Machine-learning estimates, not calculations

formula  method  remark  work of separation [J m⁻²]
MgWO4(010) (P2/c) covered by Co(10-11) (P63/mmc)  estimated r2SCAN+rVV10  this method failed a lab check: work of separation  0.82
Fd-3m SrPd2(100) on Immm Li2PdO2(001)  estimated r2SCAN+rVV10  this method failed a lab check: work of separation  1.1
InBO3(10-14) (R-3c) covered by CdAs2(100) (I4122)  estimated r2SCAN+rVV10  -  0.81
BaBr2(001) (Pnma) covered by ScAl3(111) (Pm-3m)  estimated r2SCAN+rVV10  this method failed a lab check: work of separation  0.52